These calculated values have been blurred a little, so none is exact.

The approximate r²SCAN E(+/0) - E$_{VBM}$ for a B atom occupying a Mg lattice site complexed with a vacant Mg site in MgO (magnesium monoxide) is 0.22 eV.
Density functional theory with approximate HSE06 puts the E(−/2−) - E$_{VBM}$ for a La atom occupying a Zr lattice site complexed with an Y atom occupying a Zr lattice site in zircon-type ZrSiO$_4$ at 1.49 eV.
We report the approximate HSE06 E(+/−) - E$_{VBM}$ for a C atom occupying an O lattice site complexed with a Sc atom occupying a Hf lattice site in ordered Hf$_{0.5}$Zr$_{0.5}$O$_2$ (No. 7, ordered alloy) as about 2.9 eV.
In approximate PBE0, the E(3−/4−) - E$_{VBM}$ associated with a Ta atom occupying a Hf lattice site complexed with an Y atom occupying a Zr lattice site in ordered Hf$_{0.5}$Zr$_{0.5}$O$_2$ (No. 7, ordered alloy) (remark: some electrons of Ta_Hf–Y_Zr(-3) may be the host's own; some electrons of Ta_Hf–Y_Zr(-4) may be the host's own) is 6.1 eV.
The approximate r²SCAN number for the E(+/0) - E$_{VBM}$ of a vacant Al site complexed with H in an interstitial position in AlAs (aluminium arsenide) (remark: v_Al–H_i can rearrange into a lower defect) is about 0.11 eV.
The short answer is that the approximate PBE0 E(0/−) - E$_{VBM}$ for an Y atom occupying a Hf lattice site complexed with a vacant O site in o-hafnium(IV) oxide (No. 29) is about 4.35 eV.
For reference, the approximate HSE06 E(6+/4+) - E$_{VBM}$ for a C atom occupying an O lattice site complexed with a Ti atom occupying a Hf lattice site in monoclinic hafnium(IV) oxide (No. 14) (remark: C_O–Ti_Hf(+6) may not be converged) is 2.3 eV.
When a Fe atom occupying a Ga lattice site complexed with an In atom occupying a Ga lattice site in GaN (gallium mononitride) is treated with approximate HSE06, the E(+/0) - E$_{VBM}$ is about -0.69 eV.
With exchange and correlation described by approximate HSE06, the E(−/2−) - E$_{VBM}$ for a Ca atom occupying a Ga lattice site complexed with a Li atom occupying a Ga lattice site in beta-gallium sesquioxide (No. 12) is 2.5 eV.
Modelling an Al atom occupying a Hf lattice site complexed with a Mg atom occupying a Hf lattice site in HfO$_2$ (hafnium(IV) oxide) (No. 29) (remark: the host may rearrange around Al_Hf–Mg_Hf(-1)) with approximate r²SCAN, one finds that the E(−/3−) - E$_{VBM}$ is 0.83 eV.
